Rough figures, taken from calculations and perturbed at random

When C on N's site next to O on N's site in wurtzite AlN (space group P63mc) is calculated with approximate hybrid DFT (HSE06), the complex binding energy for C_N′ + O_N′ → (C_N-O_N)′′ (positive means attraction) is 0.12 eV.
When C on O's site next to Zr on Al's site in α-Al2O3 (space group R-3c) is calculated with approximate hybrid DFT (HSE06), the complex binding energy for C_O•• + Zr_Al• → (C_O-Zr_Al)••• (positive means attraction) is -0.54 eV.
When a complex of a H interstitial defect and a H interstitial defect in silicon-I is calculated with approximate hybrid DFT (HSE06), the complex binding energy for H_i′ + H_i• → (H_i-H_i)× (positive means attraction) is 2.34 eV.
We ran approximate hybrid DFT (HSE06) on Mg on Ti's site next to Na on Sr's site in tetragonal SrTiO3 (space group I4/mcm) (remark: sensitive to the host's soft mode; the perfect host can distort, which the reference lacks; the host may rearrange around Mg_Ti–Na_Sr(-1); the host may rearrange around Mg_Ti(0)) and found that its complex binding energy for Mg_Ti× + Na_Sr′ → (Mg_Ti-Na_Sr)′ (positive means attraction) is 0.36 eV.